formula	symmetry	method	remark	estimated band gap [eV]
MgCoGaO4	No. 62	ML-HSE06 hybrid DFT	-	4.1
HgCoTeO6	No. 163	ML-HSE06 hybrid DFT	-	2.2
TiH2P3O10·2H2O	No. 13	ML-HSE06 hybrid DFT	-	3.3
Hg3UBr6	No. 58	ML-HSE06 hybrid DFT	-	1.3
Ba2Na5TlSb2O11	R-3	ML-HSE06 hybrid DFT	-	3.5
MgHfF6	R-3	ML-HSE06 hybrid DFT	-	9.8
Ba3B4H18C16O18	No. 63	ML-HSE06 hybrid DFT	-	4.9
Cu2MnHfS4	No. 225	ML-HSE06 hybrid DFT	-	1.7
NbP2NCl12	No. 15	ML-HSE06 hybrid DFT	-	3.7
AuInGa14O24	No. 1	ML-HSE06 hybrid DFT	-	2.7
BaGa3Bi2	No. 12	ML-HSE06 hybrid DFT	-	0.0
Na4Sc3NpS8	No. 166	ML-GW (G0W0 from r2SCAN)	-	1.3
ZrPbO4	No. 161	ML-GW (G0W0 from r2SCAN)	-	2.8
ScIrCuSn	No. 216	ML-HSE06 hybrid DFT	-	0.0
LiIn3GaP3TeS	No. 5	ML-HSE06 hybrid DFT	-	1.7
Bi7Ge8SbSe20	No. 156	ML-HSE06 hybrid DFT	-	0.9
K2MgH2F2	I4/mmm	ML-HSE06 hybrid DFT	-	5.3
Pb2Ni3O6	No. 44	ML-HSE06 hybrid DFT	-	1.0
SrC2N4H2	No. 15	ML-HSE06 hybrid DFT	-	5.4
perovskite SmGaO3	-	ML-HSE06 hybrid DFT	4f levels left out	5.8
K2RbHS2O8	No. 2	ML-DD-RSH-CAM with spin-orbit coupling	-	10.6
AgCuHgMnTe4	I-4	ML-GW (G0W0 from HSE06)	-	0.1
Rb2NaV9O24	No. 8	ML-GW (G0W0 from r2SCAN)	-	3.3
MgSc2Te4	No. 227	ML-GW (G0W0 from r2SCAN)	-	1.6
Fr2KVTe4	No. 121	ML-HSE06 hybrid DFT	-	1.4
ordered LiBr0.75Cl0.25	No. 31	ML-HSE06 hybrid DFT	-	6.3
Ga6MoO12	No. 2	ML-HSE06 hybrid DFT	-	3.7
HfZrSn2O6	No. 146	ML-HSE06 hybrid DFT	-	3.3
AgAl5S8	No. 216	ML-HSE06 with spin-orbit coupling	-	2.4
Co2ZrF11	No. 72	ML-HSE06 hybrid DFT	-	2.5
Cs7U8GaSn4Te24	No. 2	ML-HSE06 hybrid DFT	-	0.8
Ba3In2Te6	Cc	ML-HSE06 hybrid DFT	-	2.1